Estimates, from a fitted model

Columns: ML-estimated modulus of compression [GPa]; ML-estimated Debye temperature [K]; ML-estimated highest Raman-active frequency [cm⁻¹]
hexagonal Na₂GeMo₃O₈ (P6₃mc) | 125, 468, 800
Na₁.₂₅Li₀.₇₅O | 61, 599, 420
TeSi | 31.6, 222, 360
Ba3Be0.75Ca0.25Mo2O9 | 89, 365, 950
DyRu₄Sb₁₂ | 102, 262, 240
Mo7Sb3 (P63mc) | 170, 332, 280
TeS2 | 16.3, 177, 380
Eu₃IrO₇ | 152, 353, 690
PrMgSe₃ | 59, 250, 270
LaFeAsO0.97F0.03 | 87, 317, 450
CoBr₂O₆ | 23.9, 246, 930
Sc₀.₅Hf₀.₇₄F₃.₂₆ | 64, 309, 610
Y5Mo1.96Ru0.04O12 | 153, 499, 800
Cl₀.₄Br₀.₆ | 7.7, 123, 410
SrZn₂H₆ | 34.7, 356, 1700
AgIr | 199, 276, 190
Er₂CuB₈O₁₆ | 133, 611, 1500
Li₃Sb₇O₁₂ | 33.3, 253, 710
TiPt₁₂ | 268, 248, 210
LaMnS₃ | 70, 302, 360
Sr₀.₂Ba₁.₈MnReO₆ | 137, 356, 740
Mg₀.₄₉Fe₀.₀₉₁₈Mn₀.₃₉₁₂Ti₀.₀₂₇O | 154, 615, 580
CsSVO₆ | 28.7, 276, 1300
tetragonal GdCu₄.₄Ga₇.₆ (I4/mmm) | 102, 334, 270
NdAl₂₀Mo₂ | 101, 451, 400
Cr0.94Pd0.06 | 181, 544, 350
orthorhombic BaCaSbF (Cmme) | 38.7, 234, 240
ScMnNi (P-62m) | 102, 365, 300
Sc6O7 | 174, 669, 540
TiSeCl₄O₆ | 14.3, 213, 970
In₁₀(TiO₄)₆(OH)₂ | 162, 461, 1200
SrTiSiO5 | 120, 547, 1000